| Crystal | Space group | System | Method | Remark | Result |
|---|---|---|---|---|---|
| Ti3Al6Co6Ni2Mo3Ir4 | P4/mmm | - | ML-r²SCAN | - | plasma frequency ω_p 2.56 eV |
| Na4Li2Sc6C3S6 | C2 | - | ML-GGA-PBEsol | - | ε_∞ 9.2 |
| Eu3PtS2 | Immm | - | ML-HSE | - | estimated band gap 0.00 eV |
| Ag2CrSe2F | Pmmn | - | ML-r²SCAN | - | formation energy from the elements -0.84 eV per atom |
| Ca2IrCuGa | Imm2 | - | ML-r²SCAN | - | plasma frequency ω_p 4.41 eV |
| Ga(SH)S | Pca21 | - | ML-DD-RSH-CAM with spin-orbit coupling | - | estimated band gap 4.56 eV |
| Ca5ZnO6 (10-1) surface | C2/m | from the bulk band edges | ML-r²SCAN | - | ionisation energy 4.51 eV |
| Na6Ac2Br3Cl9 | P-1 | - | ML-HSE | - | ε_∞ 2.70 |
| Mg3Al3NbSi2O14 | P321 | Mg migration by the interstitial mechanism, charge: 2, path: the easiest | ML-r2SCAN on a learned potential's paths | - | barrier height for migration 0.85 eV |
| monolayer α-In2Se3 (tetrahedral In down) on VSe2 | - | - | ML-r2SCAN+rVV10 with HSE06 band edges | this method failed a lab check | n-type Schottky barrier height 1.12 eV |
| amorphous Al–Si–B–O–N (28.3 at.% Al, 6.3 at.% Si, 4.7 at.% B, 57.6 at.% O and 3 at.% N) | - | - | ML-r2SCAN+rVV10 | a learned potential made the glass | Young modulus 132 GPa |
| ordered K0.5Na1.5S | C2/m | - | ML-r²SCAN | - | bulk modulus 25.0 GPa |
| amorphous CoSiBP (atomic ratio Co:Si:B:P = 44:24:20:12) | - | - | ML-r²SCAN | a learned potential made the glass; the modulus is about 15% above a fully relaxed glass's | Young modulus 183 GPa |
| amorphous Si71Al20Ge9 oxide | - | - | ML-r²SCAN | a learned potential made the glass | DC dielectric constant 4.43 |
| ZrReFe | Amm2 | - | ML-r²SCAN | - | plasma frequency ω_p 2.26 eV |
| amorphous In62Sn24Al14 oxide | - | - | ML-r2SCAN+rVV10 | a learned potential made the glass | formation energy -1.96 eV per atom |